Ca2Mg7Hg3Pt3Rh6 [Cmcm] was studied in ML-DFT (r2SCAN), where its Drude plasma frequency equals 3.4 eV.
Within ML-DFT (r2SCAN), the Bi2Sn4S11(201) surface [C2/c] is found to have a surface energy σ of 0.2 J/m².
Within ML-r²SCAN with HSE06 band edges, Ru_Ca in CaZn2As2 [P-3m1] (at the defect's most favorable μ limit) (remark: further charges may be stable) is found to have a defect formation energy with EF halfway between the VBM and CBM of 1.5 eV.
Within ML-DFT (r2SCAN), Cs4NiPtAs4 [Amm2] is found to have a modulus of rigidity (G) of 9 GPa.
La2TeS2 [P-3m1] was studied in ML-r²SCAN and r²SCAN+rVV10, where its ε∞ equals 6.8.
Within ML-RPBE, the PrYCo4(110) surface [F-43m] is found to have a RPBE adsorption energy of CO of -2.2 eV.
Within ML-DFT (r2SCAN), the CuC5(010) surface [Cmcm] is found to have a WF of 4.2 eV.
the KTaO3(0001) surface [R-3] was studied in ML-DFT (r2SCAN), where its surface energy σ equals 0.3 J/m².
Within ML-DFT (r2SCAN), Pd3HfO8 [Pm] (temperature: 300) is found to have a mean κ_lat at 300 K with no phonon–isotope scattering (r2SCAN phonon BTE) of 25 W/(m·K).
amorphous Ti19In10W35S36 was studied in ML-DFT (r2SCAN) (remark: a learned potential made the glass), where its static k value equals 20.
the K0.5Na0.5Ta0.25Nb0.75O3/SrTiO3 heterojunction (substrate: AgTaO3(001)) was studied in an ML model of a dielectric-dependent hybrid + spin-orbit coupling (remark: this method failed a lab check), where its VBO (K0.5Na0.5Ta0.25Nb0.75O3 − SrTiO3) equals -0.3 eV.
Cu7MnCr8O32 [P-1] was studied in ML-r²SCAN+U, where its effective mass of holes equals 8 m_0.